Every entry in this file is a machine-learned estimate of what the listed functional would return, not a calculated or measured result. Some random noise has been added.

The ML-HSE06 binding energy (positive if they attract) (between neutral defects) for the F-As pair (F_i–As_Ga) in beta-Ga2O3 (#12) is 3.9 eV.
Using ML-HSE06, we find that the binding energy of the complex (neutral pair from neutral constituents, positive if bound) for Cd on La's site next to interstitial Mn in rhombohedral LaAlO3 (R-3c) is 5.2 eV.
With ML-HSE06, the binding energy Eb for neutral pair from neutral constituents (positive = bound) for a defect pair of La on the Hf site and Fe on the Hf site (LaHf–FeHf) in ordered Hf0.5Zr0.5O2 (Pc, an ordered alloy) is about 0.9 eV.
Note on the (La_Ti–Se_O) defect complex in tetragonal TiSrO3: binding energy (positive if they attract) (between neutral defects) with ML-HSE06 is -0.1 eV.
We report the ML-HSE06 binding energy (energy released on pairing) for neutral pair from neutral constituents for the lanthanum–nitrogen complex (La$_\text{Ce}$–N$_\text{i}$) in fluorite CeO$_{2}$ as 0.8 eV.
Question: For the nearest-neighbour pair of an extra Zn atom on the monolayer and an adsorbed C atom in single-layer MoSe2, what is the binding energy (drop in energy from two distant neutral defects to one neutral pair) in ML-HSE06? Answer: 1.78 eV.
The table lists the ML-HSE06 E_bind (neutral pair from neutral constituents, positive means attraction) for a vacancy of Sc next to As on O's site in cubic Sc2O3 (Ia-3) as about 5.2 eV.
